Compound  Space group  System  Theory  Remark  Transition level above valence band (0/-1) [eV]
IrPSe  Pmn21, No. 31  native Ir interstitial  ML-DD-RSH-CAM  further charges may be stable  1.09
chalcopyrite BeGeP2  -  Si substitutional on P  ML-r2SCAN with HSE06 band edges  further charges may be stable  0.42
Li2O  Pnma, No. 62  N substitutional on O  ML-r2SCAN with HSE06 band edges  further charges may be stable  2.60
AgZnInSe3  Cm  Ag vacancy  ML-r2SCAN+rVV10 with HSE06 band edges  further charges may be stable  0.06
ScAsO4  I41/amd  Ni on Sc's site  ML-r2SCAN with HSE06 band edges  further charges may be stable  1.65
pyrite PtN2  -  H interstitial  ML-DFT-HSE06  further charges may be stable  1.88
Ca2Sn  Pnma  Li on Ca's site  ML-DFT-HSE06  further charges may be stable  0.00
CuAl3Te2Se2  P-4m2, No. 115  Br substitutional on Te  ML-r2SCAN with HSE06 band edges  further charges may be stable  1.64
Sr3ScP3  Cmce, No. 64  P-on-Sc antisite  ML-DFT-HSE06  further charges may be stable  1.67
Bi4In2S9  P-3c1, No. 165  Sn substitutional on Bi  ML-r2SCAN+rVV10 with HSE06 band edges  further charges may be stable  0.65
Hf2N2S  Immm, No. 71  Ta substitutional on Hf  ML-r2SCAN with HSE06 band edges  further charges may be stable  2.79
AlBO3  R-3c, No. 167  Si substitutional on B  ML-DFT-HSE06  further charges may be stable  6.26
LiCuFeSnS4  Pc, No. 7  vacant Cu site  ML-DD-RSH-CAM  further charges may be stable  0.59
MgGa2SiAs4  P-42m  As vacancy  ML-DFT-HSE06  further charges may be stable  0.85
Ag2CdSnS4  Pc  N on S's site  ML-DD-RSH-CAM  further charges may be stable  1.11
NaVO3  Cm, No. 8  Si substitutional on vanadium  ML-r2SCAN with HSE06 band edges  further charges may be stable  2.05
Ca2Sb2O7  Imma, No. 74  C substitutional on Sb  ML-DFT-HSE06  further charges may be stable  1.26
Mg2ZnPt3F18  R-3, No. 148  vacant F site  ML-DD-RSH-CAM  further charges may be stable  6.62
Al2SiTe  I-42d, No. 122  I substitutional on Te  ML-r2SCAN+rVV10 with HSE06 band edges  further charges may be stable  1.66
enargite-type Cu3PSe4  -  F substitutional on Se  ML-r2SCAN with HSE06 band edges  further charges may be stable  0.40
AgCuZnSnTe4  I-4  Li on Zn's site  ML-DFT-HSE06  further charges may be stable  0.04
MgY2ZrO6  R3, No. 146  vacant O site  ML-r2SCAN with HSE06 band edges  further charges may be stable  5.63
ZnSnSbP  Cm  Ge on P's site  ML-r2SCAN with HSE06 band edges  further charges may be stable  0.00
Cu2HgGeS4  Pmn21, No. 31  Mo substitutional on Ge  ML-DFT-HSE06  further charges may be stable  1.21
Cu2S  P-31c, No. 163  Cu-on-S antisite  ML-r2SCAN+rVV10 with HSE06 band edges  further charges may be stable  0.91
ThO2  Pca21, No. 29  C substitutional on O  ML-DD-RSH-CAM  further charges may be stable  3.90
SrB2Ge2O8  P21/c, No. 14  vacant Sr site  ML-DFT-HSE06  further charges may be stable  1.13
Ra2ZnSb2  Ibam, No. 72  C substitutional on Sb  ML-r2SCAN+rVV10 with HSE06 band edges  further charges may be stable  0.35
SrAl2O(BO3)2  R32, No. 155  vacant O site  ML-DFT-HSE06  further charges may be stable  6.36
ScRhF6  R-3, No. 148  In substitutional on Sc  ML-r2SCAN with HSE06 band edges  further charges may be stable  4.20
LaBiO3  P21/m, No. 11  N substitutional on O  ML-DFT-HSE06  further charges may be stable  1.22
BiAlS3  P21/m, No. 11  S-on-Bi antisite  ML-r2SCAN+rVV10 with HSE06 band edges  further charges may be stable  0.84